Neural-network predictions for materials that may not exist

RbSnSbSe3 [P21/m] by ML-r2SCAN+rVV10 -> electron effective mass 0.32 electron masses